Calculated results with some random noise added

{"formula": "α-alumina", "case": "Zn_{Al}-Hf_{Al} associate", "xc": "approximate HSE06", "(1+/0) CTL above the VBM [eV]": -0.45}
{"formula": "zinc oxide", "case": "N_{O}-F_{O} associate", "xc": "approximate HSE06", "(1+/0) CTL above the VBM [eV]": 1.16}
{"formula": "wurtzite AlN", "sg": "P63mc", "case": "Y on Al's site next to interstitial N", "xc": "approximate HSE06", "(2+/1+) CTL above the VBM [eV]": 0.53}
{"formula": "silicon", "case": "N_{i}-Sn_{Si} associate", "xc": "approximate HSE06", "(1+/0) CTL above the VBM [eV]": 1.18}
{"formula": "3C-silicon carbide", "sg": "F-43m, No. 216", "case": "V_{Si}-P_{Si} associate", "xc": "approximate HSE06", "remark": "P_Si–v_Si can rearrange into a lower defect", "(0/1−) CTL above the VBM [eV]": 2.22}
{"formula": "alpha-quartz silica", "case": "V_{Si} center", "xc": "approximate HSE06", "remark": "v_Si(-3) may not be converged; v_Si(-4) may not be converged", "(3−/4−) CTL above the VBM [eV]": 5.87}
{"formula": "monoclinic HfO2", "sg": "P21/c", "case": "Sr on Hf's site next to Ta on Hf's site", "xc": "approximate HSE06", "remark": "the host may rearrange around Sr_Hf–Ta_Hf(+2); the host may rearrange around Sr_Hf–Ta_Hf(+1)", "(2+/1+) CTL above the VBM [eV]": 0.42}
{"formula": "cubic scandium oxide", "sg": "Ia-3, No. 206", "case": "V_{O} center", "xc": "approximate HSE06", "(2+/1+) CTL above the VBM [eV]": 3.48}
{"formula": "diamond (carbon)", "case": "P_{C}-As_{C} associate", "xc": "approximate HSE06", "remark": "As_C–P_C(-1) has rearranged away from the named sites; the host may rearrange around As_C–P_C(-1); As_C–P_C(-2) has rearranged away from the named sites; the host may rearrange around As_C–P_C(-2)", "(1−/2−) CTL above the VBM [eV]": 4.99}
{"formula": "cubic Y2O3", "sg": "Ia-3", "case": "Hf on Y's site next to Si on Y's site", "xc": "approximate HSE06", "(3+/2+) CTL above the VBM [eV]": 0.72}
{"formula": "anatase TiO2", "sg": "I41/amd", "case": "F on O's site next to Y on Ti's site", "xc": "approximate HSE06", "(1+/0) CTL above the VBM [eV]": 0.12}
{"formula": "tetragonal hafnium silicate", "sg": "I4_1/amd, No. 141", "case": "V_{O}-Y_{Hf} associate", "xc": "approximate HSE06", "(1+/1−) CTL above the VBM [eV]": 3.59}